At the ML-r²SCAN with HSE06 band edges level, the MgY/4H-SiC(0001) interface (remark: this method failed a lab check) shows an electron barrier height of 1.12 eV.
According to ML-r²SCAN with HSE06 band edges, the V3Ge/ZnTe(001) interface (remark: this method failed a lab check) has an electron barrier height of 1.47 eV.
At the ML-r²SCAN with HSE06 band edges level, the ScAu/AlGaN2(10-10) interface (remark: this method failed a lab check) shows an electron barrier height of 1.52 eV.
At the ML-r²SCAN with HSE06 band edges level, the Ni2In/c-BN(001) interface (remark: this method failed a lab check) shows an electron barrier height of 3.43 eV.
According to ML-r²SCAN with HSE06 band edges, the NbRh3/O-terminated diamond(100) interface (remark: this method failed a lab check) has an electron barrier height of 3.40 eV.
At the ML-r²SCAN with HSE06 band edges level, the CuS/Si(110) interface, with Er segregation (remark: this method failed a lab check; 4f levels left out) shows an electron barrier height of 0.28 eV.
According to ML-r²SCAN with HSE06 band edges, the NbPt2/O-terminated diamond(111) interface (remark: this method failed a lab check) has an electron barrier height of 3.74 eV.
According to ML-r²SCAN with HSE06 band edges, the Ni4B3/InP(100) interface (remark: this method failed a lab check) has an electron barrier height of 0.36 eV.
At the ML-r²SCAN with HSE06 band edges level, the Be5Au/β-Ga2O3(100) interface (remark: this method failed a lab check) shows an electron barrier height of -0.13 eV.
At the ML-r²SCAN with HSE06 band edges level, the PdGa/β-Ga2O3(-201) interface (remark: this method failed a lab check) shows an electron barrier height of 0.68 eV.
According to ML-r²SCAN with HSE06 band edges, the Nb3Ge/Ge(110) interface (remark: this method failed a lab check) has an electron barrier height of 0.52 eV.
According to ML-r²SCAN with HSE06 band edges, the Pt7Cu/CdSe(0001) interface (remark: this method failed a lab check) has an electron barrier height of 0.05 eV.
At the ML-r²SCAN with HSE06 band edges level, the VRh3/α-Ga2O3(0001) interface (remark: this method failed a lab check) shows an electron barrier height of 0.86 eV.
According to ML-r²SCAN with HSE06 band edges, the Ti5Si3/ZnO(000-1) interface (remark: this method failed a lab check) has an electron barrier height of 0.14 eV.
According to ML-r²SCAN with HSE06 band edges, the MgRh/InGaAs2(110) interface (remark: this method failed a lab check) has an electron barrier height of -0.02 eV.
According to ML-r²SCAN with HSE06 band edges, the YIr2/AlGaN2(10-10) interface (remark: this method failed a lab check) has an electron barrier height of 2.44 eV.
At the ML-r²SCAN with HSE06 band edges level, the Pd5In3/GaN(000-1) interface (remark: this method failed a lab check) shows an electron barrier height of 2.18 eV.
According to ML-r²SCAN with HSE06 band edges, the Hf5Ge3/GaAs(100) interface (remark: this method failed a lab check) has an electron barrier height of 0.61 eV.
At the ML-r²SCAN with HSE06 band edges level, Zr2Cu on Ge(111) (remark: this method failed a lab check) shows an electron barrier height of 0.47 eV.
At the ML-r²SCAN with HSE06 band edges level, the Rh2Sn/Si(100) interface (remark: this method failed a lab check) shows an electron barrier height of 0.64 eV.
At the ML-r²SCAN with HSE06 band edges level, the VNi2/c-BN(110) interface (remark: this method failed a lab check) shows an electron barrier height of 3.10 eV.
According to ML-r²SCAN with HSE06 band edges, the Ti2Ga/Si(111) interface, with Te segregation (remark: this method failed a lab check) has an electron barrier height of 0.24 eV.
At the ML-r²SCAN with HSE06 band edges level, the PtSi/4H-SiC(000-1) interface (remark: this method failed a lab check) shows an electron barrier height of 1.43 eV.
According to ML-r²SCAN with HSE06 band edges, the Fe3Sn/Ge(111) interface (remark: this method failed a lab check) has an electron barrier height of 0.57 eV.
At the ML-r²SCAN with HSE06 band edges level, the NbRh/Si(100) interface, with Se segregation (remark: this method failed a lab check) shows an electron barrier height of 0.44 eV.
At the ML-r²SCAN with HSE06 band edges level, RhGa on Si(111), with segregated Ba (remark: this method failed a lab check) shows an electron barrier height of 0.57 eV.
According to ML-r²SCAN with HSE06 band edges, the TiGe2/AlGaN2(10-10) interface (remark: this method failed a lab check) has an electron barrier height of 1.33 eV.
According to ML-r²SCAN with HSE06 band edges, the Ga/F-terminated diamond(100) interface (remark: this method failed a lab check) has an electron barrier height of 1.34 eV.
At the ML-r²SCAN with HSE06 band edges level, the ZrRh3/InP(100) interface (remark: this method failed a lab check) shows an electron barrier height of 0.38 eV.
At the ML-r²SCAN with HSE06 band edges level, the La3Sn7/Cd2SeTe(110) interface (remark: this method failed a lab check) shows an electron barrier height of -0.26 eV.
At the ML-r²SCAN with HSE06 band edges level, the ScGa3/Cd2SeTe(001) interface (remark: this method failed a lab check) shows an electron barrier height of -0.21 eV.
At the ML-r²SCAN with HSE06 band edges level, the HfGe/3C-SiC(110) interface (remark: this method failed a lab check) shows an electron barrier height of 0.44 eV.